Values estimated by a neural network for possibly hypothetical materials (not simulated directly):

- gallium phosphate (GaPO<sub>4</sub>) in I4<sub>1</sub>/amd: ML-r2SCAN shifted to the HSE06 gap onset of direct absorption at 1 per μm 6.82 eV
- VNCl<sub>4</sub> in P-1: ML-r2SCAN+U+rVV10 shifted to the HSE06 gap onset of direct absorption at 1 per μm 2.81 eV
- CeSbH<sub>2</sub>I<sub>4</sub> in P-6m2: ML-r2SCAN+rVV10 shifted to the HSE06 gap onset of direct absorption at 1 per μm 2.78 eV
- PdNi<sub>2</sub>Rb<sub>2</sub>S<sub>4</sub> in Fmmm: ML-r2SCAN shifted to the HSE06 gap onset of direct absorption at 1 per μm 2.41 eV